compound & space group & system & theory & remark & result \\
\hline
cubic Co3 Cu5 & No. 221 & - & ML-DFT (r2SCAN) & - & compression modulus 176 GPa \\
R-3m RbLaO2(0001) on C2/m In2Si2O7(110) & - & - & ML-r2SCAN+rVV10 with HSE06 band edges & - & barrier height for holes going from RbLaO2 to In2Si2O7 3.80 eV \\
tetragonal Cu1 Mg2 Rh1 Sb2 & No. 115 & neutral Rh monovacancy (V_{Rh}), Rh-rich & ML-DFT (r2SCAN) & - & defect formation enthalpy ΔHf 1.39 eV \\
monolayer α-In2Se3 (tetrahedral In down) on Ir(110) & - & - & ML-r2SCAN+rVV10 with HSE06 band edges & this method failed a lab check & electron barrier height 0.11 eV \\